Estimated by a model fitted to DFT

P6₃/mmc Re(101̄0)/P6₃/mmc Ti₃Al(101̄0) interface by ML-r2SCAN+rVV10 → work of separation 6 J/m²
Pb(001)/Sc₂Si₂O₇(110) interface by ML-r2SCAN+rVV10 (remark: this method failed a lab check: a work of adhesion's change between two substrates) → work of separation 0.34 J/m²
Pm-3m BaNbO3(100) on I-4 ZnGa2Se4(001) by ML-r2SCAN+rVV10 (remark: this method failed a lab check: work of separation) → work of separation 1.75 J/m²
Pm3̄m PrMg(110)/P4̄3m Cu₃TaSe₄(100) interface by ML-r2SCAN+rVV10 (remark: this method failed a lab check: work of separation) → work of separation 1.55 J/m²
I4₁md NbAs(103)/Pnma Ca₂Si(011) interface by ML-r2SCAN+rVV10 (remark: this method failed a lab check: work of separation) → work of separation 1.7 J/m²
Pnma Ru4Si3(010) on P63/mmc Ti(0001) by ML-r2SCAN+rVV10 → work of separation 5.14 J/m²
Mg(0001) on Sr-ended SrHfO3(010) (orthorhombic perovskite structure) by ML-r2SCAN+rVV10 (remark: this method failed a lab check: a work of adhesion's change between two substrates) → work of separation 0.73 J/m²
Pnma PdSi(011)/R32 Ni₃Se₂(101̄1) interface by ML-r2SCAN+rVV10 → work of separation 1.46 J/m²
Pm3̄m ZrRh₃(111)/Pm3̄m YbPd(111) interface by ML-r2SCAN+rVV10 → work of separation 3.14 J/m²
Pnma PbCl₂(100)/P4/nmm PbClF(001) interface by ML-r2SCAN+rVV10 → work of separation 0.36 J/m²
P6₃/mmc AuSn(101̄0)/P4₂/n Zr₃Si(100) interface by ML-r2SCAN+rVV10 → work of separation 2.87 J/m²
P6/mmm YGa₂(0001)/F4̄3m BeTe(111)A interface by ML-r2SCAN+rVV10 (remark: this method failed a lab check: work of separation) → work of separation 2.33 J/m²
Sr(001) on TiSi2(001) (C54 structure) by ML-r2SCAN+rVV10 (remark: this method has passed no lab check, and failed one on pairs that react) → work of separation 1.44 J/m²
Immm K₂PtS₂(011)/I4/mmm Th₂N₂Te(101) interface by ML-r2SCAN+rVV10 → work of separation 0.59 J/m²
Fm3̄m Pt(100)/I4/mcm Mo₂B(211) interface by ML-r2SCAN+rVV10 → work of separation 5.15 J/m²
Fm3̄m K₂S(110)/I4̄2d CuInTe₂(110) interface by ML-r2SCAN+rVV10 → work of separation 0.58 J/m²
Pmmn Cu₃Al(100)/Pmc2₁ ScAlN₂(010) [wurtzite (10-10)] interface by ML-r2SCAN+rVV10 (remark: this method failed a lab check: work of separation) → work of separation 2.21 J/m²
Im3̄m Nb(110)/Pmc2₁ ScAlN₂(110) [wurtzite (10-10)] interface by ML-r2SCAN+rVV10 (remark: this method failed a lab check: work of separation) → work of separation 2.52 J/m²
R3c LiTaO₃(112̄0)/Fd3̄m Si(111) interface by ML-r2SCAN+rVV10 → work of separation 1.76 J/m²
Pbcn BiVO₄(010)/R3̄ ZnPtF₆(011̄2) interface by ML-r2SCAN+rVV10 → work of separation 0.76 J/m²
P63/mmc Nb2GaC(0001) on Cmcm YSi(001) by ML-r2SCAN+rVV10 → work of separation 3.11 J/m²
P-62m Pt2Ge(10-10) on I4/mmm Sr4As2O(001) by ML-r2SCAN+rVV10 (remark: this method failed a lab check: work of separation) → work of separation 1.93 J/m²
Pm-3m Ti3AlN(100) on Im-3m W(110) by ML-r2SCAN+rVV10 → work of separation 4.21 J/m²
P4₁2₁2 TeO₂(110)/P3̄m1 Er₂O₂Se(0001) interface by ML-r2SCAN+rVV10 → work of separation 0.78 J/m²